Neural-network predictions for known or invented materials (not first-principles results):

formula & symmetry & theory & conduction-band effective mass [m_0] \\
\hline
O18 Ta3 Y7 & C2/m, monoclinic & ML-DFT (r2SCAN) & 2.75 \\